CaHgS8F4 (space group Pm) | ML-DFT-r2SCAN | modulus of elasticity in shear 6.8 GPa
BaTb2PdO5 (space group P4/mbm) | ML-DFT-r2SCAN (remark: without LO-TO splitting) | top zone-centre optical mode 711 cm-1
rhombohedral zirconium manganese chromium silicide Zr3Mn3Cr6Si4 (space group R3m) | ML-DFT-r2SCAN | mean linear CTE at 300 K 10.7 ×10⁻⁶ K⁻¹
Ca0.5Pb0.5SnO3/Ba0.5Sr0.5Sn0.75Ge0.25O3 heterojunction grown on KTaO3(001) | an ML model of a dielectric-dependent hybrid with spin–orbit coupling (remark: this method failed a lab check) | valence band offset E_v(Ca0.5Pb0.5SnO3) − E_v(Ba0.5Sr0.5Sn0.75Ge0.25O3) 1.19 eV
rhombohedral PbBi2Cu2Li14Se7 (space group R-3), copper vacancy hopping, ion charge: 1, path: the easiest | ML-HSE06 on a learned potential's paths | barrier height for migration 0.79 eV
orthorhombic Ni3V9Li6B2O20 (space group Imm2) | ML-DFT-r2SCAN | hole eff. mass 7.8 mₑ
amorphous Ga84La16 oxynitride with 38% N | ML-DFT-HSE06 (remark: a learned potential made the glass) | predicted E_g including tail states 3.28 eV
rhombohedral AlZnSbSe (11-20) surface (space group R3m) | ML-DFT-r2SCAN | E_vac − E_VBM 5.21 eV
Ba5RhSb2 (space group Pbam), (110) surface | ML-DFT-r2SCAN | E_vac − E_F 2.16 eV
orthorhombic Cs2UO9P2 (space group Pmmn), Sr_Cs | ML-DFT-HSE06 (remark: further charges may be stable) | charge-state transition level (+/0) referenced to the VBM 3.14 eV
Ag2O2S (space group Pnnm), (100) surface, from the bulk band edges | ML-DFT-HSE06 | E_vac − E_VBM 6.15 eV
rhombohedral ordered CdSe0.2S0.8 (space group R3m), Sm_Cd, at the chemical potential limit most favorable to the defect | ML-r²SCAN+rVV10 with HSE06 band edges (remark: further charges may be stable) | energy of defect formation with the Fermi level at the gap centre 0.59 eV